Machine-learning estimates, not calculations

When cubic zinc selenide (110) grown on rhombohedral RbTbSe2(10-11) is calculated with ML-r2SCAN+rVV10, the work of separation per unit area is 0.28 J/m². We ran ML-r2SCAN+rVV10 on trigonal lanthanum oxide (0001) grown on trigonal neodymium oxysulfide (0001) and found that its work of separation per unit area is 2.08 J/m².